Surrogate-model predictions

ML-estimated HSE06 predicts that a single Te atom replacing O immediately neighbouring one Ga atom in place of a host Al atom in alpha-Al2O3 [R-3c] has a binding energy for Ga_Al(0) + Te_O(+4) → Ga_Al–Te_O(+4) of 0.59 eV.